# Output of a DFT surrogate (not calculations)

According to ML-HSE06, a substitutional cobalt impurity at the zinc site in zinc metatitanate (ZnTiO<sub>3</sub>) (R3c) (remark: further charges may be stable) has an acceptor ionization energy (0/-) of 3.9 eV.
According to ML-r2SCAN+rVV10 with HSE06 band edges, antisite niobium on the copper sublattice in LiCu<sub>2</sub>NbTe<sub>4</sub> (Ama2) (remark: further charges may be stable) has an acceptor ionization energy (0/-) of 1.3 eV.
According to ML-HSE06, a substitutional antimony impurity at the selenium site in LiGeSe<sub>2</sub> (P-1) (remark: further charges may be stable) has an acceptor ionization energy (0/-) of 1.1 eV.
At the ML-HSE06 level, Br on O's site in CaIn2O4 (Fd-3m) (remark: further charges may be stable) shows an acceptor ionization energy (0/-) of 3.8 eV.
At the ML-r²SCAN level, Na vacancy in NaAlO2 (Fd-3m) (remark: further charges may be stable) shows an acceptor ionization energy (0/-) of 1.4 eV.
At the ML-r2SCAN+rVV10 with HSE06 band edges level, a substitutional phosphorus impurity at the oxygen site in Ba<sub>3</sub>Sb<sub>2</sub>O (Pbam) (remark: further charges may be stable) shows an acceptor ionization energy (0/-) of 0.3 eV.
At the ML-r2SCAN with HSE06 band edges level, Li on Cd's site in K2CdO2 (Pbcn) (remark: further charges may be stable) shows an acceptor ionization energy (0/-) of 1.4 eV.
According to ML-r2SCAN+rVV10 with HSE06 band edges, a substitutional nitrogen impurity at the oxygen site in manganese dioxide (MnO<sub>2</sub>) (P2/m) (remark: further charges may be stable) has an acceptor ionization energy (0/-) of 1.8 eV.
At the ML-HSE06 level, a substitutional vanadium impurity at the rhodium site in SrRh<sub>2</sub>Si<sub>3</sub>O<sub>10</sub> (P-1) (remark: further charges may be stable) shows an acceptor ionization energy (0/-) of 2.7 eV.
At the ML-r2SCAN+rVV10 with HSE06 band edges level, a substitutional palladium impurity at the germanium site in ordered GeSe<sub>0.875</sub>S<sub>0.125</sub> (P-1) (remark: further charges may be stable) shows an acceptor ionization energy (0/-) of 0.6 eV.
At the ML-r2SCAN with HSE06 band edges level, antisite silver on the gallium sublattice in silver gallium sulfide (AgGaS<sub>2</sub>) (Pna2<sub>1</sub>) (remark: further charges may be stable) shows an acceptor ionization energy (0/-) of 0.9 eV.
At the ML-r2SCAN with HSE06 band edges level, an oxygen self-interstitial in MnIn<sub>6</sub>Sb<sub>3</sub>O<sub>12</sub> (P-1) (remark: further charges may be stable) shows an acceptor ionization energy (0/-) of 0.8 eV.
According to ML-HSE06, a substitutional copper impurity at the zinc site in orthorhombic zinc metasilicate pyroxene (remark: further charges may be stable) has an acceptor ionization energy (0/-) of 3.9 eV.
According to ML-r2SCAN with HSE06 band edges, V on Be's site in BeO (P42/mnm) (remark: further charges may be stable) has an acceptor ionization energy (0/-) of 7.7 eV.
According to ML-r2SCAN with HSE06 band edges, Ag vacancy in BaAg2Te2 (I4/mmm) (remark: further charges may be stable) has an acceptor ionization energy (0/-) of 0.0 eV.
At the ML-r2SCAN with HSE06 band edges level, a substitutional lithium impurity at the strontium site in ordered Sr<sub>0.5</sub>Ca<sub>1.5</sub>Ge (Pmc2<sub>1</sub>) (remark: further charges may be stable) shows an acceptor ionization energy (0/-) of 0.0 eV.